Neural-network predictions for known or invented materials:

Lu9N14Ti6 (C2/m, #12)
functional: ML-DFT (r2SCAN)
predicted band gap: 0.00 eV

Ag2FeGeS2Te2 (C2, #5)
functional: ML-r2SCAN+rVV10
remark: without LO-TO splitting
top optical phonon: 340 cm⁻¹

interface of β-Ga2O3 with β-(AlxGa1−x)2O3 (x = 0.625) grown on β-Al0.25Ga1.75O3(010)
functional: an ML model of a dielectric-dependent hybrid + spin-orbit coupling
remark: this method failed a lab check
electron barrier from the first layer into the second: 1.30 eV

O8RbTa3 (P2_1/c, #14), Hf dopant on a Ta site
functional: an ML model of the study of a defect (r2SCAN, against HSE06's band edges, with one trapped carrier's self-interaction removed)
remark: further charges may be stable
defect's formation energy in mid-gap, under the growth that favours it: 0.14 eV

GaMg6Rh5 (Immm, #71)
functional: ML-DFT (r2SCAN)
plasma frequency: 4.42 eV

GeNaS2 (R-3m, #166)
functional: ML-DFT (r2SCAN)
remark: without LO-TO splitting
top optical phonon: 320 cm⁻¹

Ca5Co2O12Sc2 (C2, #5)
functional: ML-r2SCAN+U and HSE06
electronic permittivity: 4.37

LaLu in contact with a-HfSiO4
functional: ML-DFT (r2SCAN)
remark: a learned potential made the glass
unrelaxed work of separation: 3.01 J/m²

film of MoSi2 on AlN(000-1)
functional: ML-r2SCAN with HSE06 band edges
remark: this method failed a lab check
electron barrier: 1.93 eV

CrMn2Rh9 (110) (P4/mmm, #123)
functional: ML-DFT (r2SCAN)
surface energy: 2.42 J/m²

V(110) bonded to B-terminated TiB2(0001)
functional: ML-r2SCAN+rVV10
remark: this method failed a lab check
work of separation: 6.59 J/m²

interface of AlAs1−xSbx (x = 0.125) with Zn0.875Mg0.125S0.125Se0.875 grown on Ge(110)
functional: ML-HSE06 + spin-orbit coupling
remark: this method failed a lab check
electron barrier from the first layer into the second: -0.08 eV

Ga2N4SnZn (110) (Cmc2_1, #36)
functional: ML-DFT (r2SCAN)
surface energy: 1.69 J/m²

Ag3TaTe4 (I-42m, #121), neutral Ta-site vacancy, under tantalum-rich conditions
functional: ML-DFT (r2SCAN)
defect formation energy: 3.18 eV

interface of BaxSr1−xZrO3 (x = 0.5) with KNbxSb1−xO3 (x = 0.25) grown on SrZr0.5Ti0.5O3(001)
functional: an ML model of a dielectric-dependent hybrid + spin-orbit coupling
remark: this method failed a lab check
hole barrier from the first layer into the second: -0.02 eV

As2CaZn2 (P-3m1, #164), C dopant on an As site
functional: ML-r2SCAN with HSE06 band edges
remark: further charges may be stable
transition level above valence band (0/-1): 0.00 eV

YFeBe4 (Cmmm)
functional: ML-DFT (r2SCAN)
resistivity at 300 K: 28.5 μΩ cm

Mg(0001)–monolayer MoS2 interface
functional: ML-r2SCAN+rVV10
unrelaxed work of separation: 0.64 J/m²

MgSb4SnTl2 (001) (I-42m, #121), from the bulk band edges
functional: ML-r2SCAN+rVV10
ionization potential: 4.59 eV

BaMgSbTe2Y (R-3m, #166)
functional: ML-DFT (r2SCAN)
shear modulus: 21.7 GPa

monolayer MoSSe (S side down) on Al(100)
functional: ML-r2SCAN+rVV10
unrelaxed work of separation: 0.49 J/m²

PbSnO3/PbHf0.5Ge0.5O3 on PbHfO3(001)
functional: an ML model of a dielectric-dependent hybrid + spin-orbit coupling
remark: this method failed a lab check
electron barrier from the first layer into the second: 0.58 eV

film of Ti5Si3 on GaSb(100)
functional: ML-DFT (r2SCAN)
interface energy: 0.90 J/m²

K0.5Ag0.5NbO3/KNbO3 on LaScO3(001)
functional: an ML model of a dielectric-dependent hybrid + spin-orbit coupling
remark: this method failed a lab check
hole barrier from the first layer into the second: 0.16 eV

R3m NiS(02-21) on Cmc21 Rb2S3(010)
functional: ML-r2SCAN+rVV10 with HSE06 band edges
remark: this method failed a lab check
electron barrier: 1.49 eV

La5O12Ta2 (C2/m, #12), La vacancy diffusion, ion charge: 3, path: the easiest
functional: ML-HSE06 on a learned potential's paths
migration barrier: 2.50 eV

YMgB3O7 (Cmme)
functional: ML-DFT (r2SCAN)
bulk modulus: 206 GPa

AcLiO2 (Amm2, #38)
functional: ML-DFT (r2SCAN)
mean electron mass: 0.57 electron masses

amorphous W71Si29
functional: ML-DFT (r2SCAN)
remark: a learned potential made the glass; the modulus is about 15% above a fully relaxed glass's
Young's modulus: 234 GPa

Ti3Cd in contact with a-HfO2
functional: ML-DFT (r2SCAN)
remark: a learned potential made the glass; this method failed a lab check
effective work function: 3.55 eV

amorphous Al57Ta43 oxynitride with 34% N
functional: ML-DFT (r2SCAN)
remark: a learned potential made the glass
static dielectric constant: 15.0

interface of KxAg1−xSbO3 (x = 0.5) with NaTaO3 grown on La0.5Y0.5ScO3(001)
functional: an ML model of a dielectric-dependent hybrid + spin-orbit coupling
remark: this method failed a lab check
hole barrier from the first layer into the second: 0.58 eV